| Formula | Symmetry | System | Method | Remark | Valence band maximum below the vacuum level [eV] |
|---|---|---|---|---|---|
| Ca2GeS4 | P21/m | (10-1) surface, from the bulk band edges | ML-HSE06 | - | 5.30 |
| Sb2NbO7F | P-1 | (21-2) surface, from the bulk band edges | ML-r2SCAN | - | 8.61 |
| ordered Rb₀.₅Na₀.₅ZnF₃ | P4/mmm | (101)-oriented surface, from the bulk band edges | ML-r2SCAN | - | 6.81 |
| Cs4Fe2O5 | P21/c | (10-2) surface, from the bulk band edges | ML-r2SCAN+U | - | 2.86 |
| Ga₂CdKAsS₃ | Cmc2₁ | (100)-oriented surface, from the bulk band edges | ML-r2SCAN | - | 5.20 |
| NbAgOF₄ | P2₁/c | (001)-oriented surface, from the bulk band edges | ML-r2SCAN | - | 7.44 |
| La₂BN₃ | P2₁/c | (100)-oriented surface, from the bulk band edges | ML-HSE06 | - | 3.34 |
| Ca₃O₄ | Pbam | (010)-oriented surface, from the bulk band edges | ML-HSE06 | - | 4.78 |
| TlP₅ (thallium pentaphosphide) | Pmc2₁ | (010)-oriented surface, from the bulk band edges | ML-r2SCAN | - | 4.85 |
| ordered In₀.₅Ga₀.₅SiP | P1̄ | (100)-oriented surface, from the bulk band edges | ML-r2SCAN | - | 5.09 |
| Ba₇GeB₆O₁₈ | R3̄ | (0001)-oriented surface, from the bulk band edges | ML-HSE06 | - | 5.55 |
| CuCeSe₂ | P2₁/c | (100)-oriented surface, from the bulk band edges | ML-r2SCAN | - | 4.71 |
| KHoC₂O₆ | C2/c | (001)-oriented surface, from the bulk band edges | ML-r2SCAN | 4f levels left out | 7.08 |
| SrZrO₃ (SZO) | P4mm | (100)-oriented surface, from the bulk band edges | ML-r2SCAN | - | 5.04 |
| Pd₂Ga₅Y₃S₁₆ | P2₁/m | (100)-oriented surface, from the bulk band edges | ML-HSE06 | - | 6.25 |
| Cs2KAsBr6 | Fm-3m | (331) surface, from the bulk band edges | ML-HSE06 | - | 6.30 |
| RaSrMgO3 | C2/m | (100) surface, from the bulk band edges | ML-HSE06 | - | 4.14 |
| InSbSe₂Te₂ | C2 | (101̄)-oriented surface, from the bulk band edges | ML-HSE06 | - | 5.65 |
| KAlO₂ (potassium aluminate) | P6₃/mmc | (112̄0)-oriented surface, from the bulk band edges | ML-HSE06 | - | 4.80 |
| ordered Mg₀.₅Zn₀.₅Te₀.₇₅Se₀.₂₅ | C2 | (301̄)-oriented surface, from the bulk band edges | ML-HSE06 | - | 6.07 |
| SnBi4Se7 | P-3m1 | (10-12) surface, from the bulk band edges | ML-r2SCAN+rVV10 | - | 4.93 |
| C₂H₂₀CuNa₂N₆O₂₂As₆ | P1̄ | (100)-oriented surface, from the bulk band edges | ML-r2SCAN+rVV10 | - | 6.44 |
| ErRbCs₂O₃ | C2/m | (100)-oriented surface, from the bulk band edges | ML-r2SCAN | 4f levels left out | 2.20 |
| ordered Sn₀.₂₅Ge₀.₅Si₀.₂₅ | I4̄2d | (110)-oriented surface, from the bulk band edges | ML-r2SCAN | - | 4.76 |
| BiZrO₄ | P2/c | (010)-oriented surface, from the bulk band edges | ML-HSE06 | - | 6.60 |
| TiAlLaBaO₆ | P4mm | (001)-oriented surface, from the bulk band edges | ML-r2SCAN | - | 3.94 |
| SnGdKP₈S₁₀ | P2₁ | (101̄)-oriented surface, from the bulk band edges | ML-r2SCAN+rVV10 | - | 5.72 |
| SnGaP₃ | Pnma | (001)-oriented surface, from the bulk band edges | ML-HSE06 | - | 4.72 |
| C₁₁H₈Cl₂N₂OZn | C2/c | (110)-oriented surface, from the bulk band edges | ML-HSE06 | - | 7.14 |
| BeNH | P-3m1 | (10-10) surface, from the bulk band edges | ML-r2SCAN | - | 4.95 |
| MnSr₂As₂ | Cmc2₁ | (100)-oriented surface, from the bulk band edges | ML-HSE06 | - | 4.23 |
| ordered MgGe₀.₅Si₀.₅N₂ | Pca2₁ | (102)-oriented surface, from the bulk band edges | ML-HSE06 | - | 5.79 |